These calculated values have been blurred a little, so none is exact

| formula | case | functional | binding energy (positive if they attract) (Ti_Hf(-1) + v_O(+2) → Ti_Hf–v_O(+1)) [eV] |
|---|---|---|---|
| ferroelectric orthorhombic HfO2 | nearest-neighbour configuration of the O vacancy and one Ti atom in place of a host Hf atom | approximate HSE06 | 1.02 |